Estimated by a model fitted to DFT

| formula | method | remark | work of separation [J/m²] |
|---|---|---|---|
| MnPt(101)/TiAl3(101) interface | ML-predicted r2SCAN+rVV10 | - | 3.51 |
| P-6m2 ZrTe(11-20) on Pnnm RuP2(010) | ML-predicted r2SCAN+rVV10 | this method failed a lab check: work of separation | 1.88 |
| Y(0001) coating on B-terminated ReB2(0001) | ML-predicted r2SCAN+rVV10 | this method has passed no lab check, and failed one on pairs that react | 3.84 |
| Ta(110)/AlF3(0001) interface | ML-predicted r2SCAN+rVV10 | this method failed a lab check: work of separation | 1.22 |
| Fe3O4(110)/Pt(110) interface | ML-predicted r2SCAN+rVV10 | - | 2.7 |
| CaAgP(10-10)/Ag2BaSnS4(010) interface | ML-predicted r2SCAN+rVV10 | - | 1.1 |
| Cmce CoGe2(111) on P63/mmc MnSb(10-10) | ML-predicted r2SCAN+rVV10 | - | 1.71 |
| InN(11-20)/KMnF3(100) interface | ML-predicted r2SCAN+rVV10 | - | 1.8 |
| BaWO4(001)/LaCuOS(102) interface | ML-predicted r2SCAN+rVV10 | - | 0.86 |
| C2/m Sr2Ru3O10(100) on R3m InGaZnO4(11-20) | ML-predicted r2SCAN+rVV10 | this method failed a lab check: work of separation | 0.81 |
| TaB(111)/Ag(100) interface | ML-predicted r2SCAN+rVV10 | - | 2.76 |
| Pnma PrScO3(001) on P4/nmm LaCuOS(102) | ML-predicted r2SCAN+rVV10 | - | 1.19 |
| YB2(10-11)/ZrN(100) interface | ML-predicted r2SCAN+rVV10 | - | 1.89 |
| YPd3(100)/In(101) interface | ML-predicted r2SCAN+rVV10 | - | 2.98 |
| ScPd3(100)/Si(100) interface | ML-predicted r2SCAN+rVV10 | this method failed a lab check: work of separation | 4.57 |
| Nb2GaC(0001)/Pt2Si(101) interface | ML-predicted r2SCAN+rVV10 | - | 4.37 |